Surrogate-model predictions

| Crystal | Symmetry | System | Method | Remark | Result |
|---|---|---|---|---|---|
| hafnium dioxide (HfO₂) | Pca2₁ | interstitial P diffusion, polar orthorhombic, 1+ charge state | surrogate r²SCAN | - | migration barrier 1.1 eV |
| sapphire (aluminium oxide) | - | Ge–Cu complex (Ge_Al–Cuᵢ) | ML-estimated HSE06 | shallow levels aren't counted | ε(3+/2+) − Ev 2.16 eV |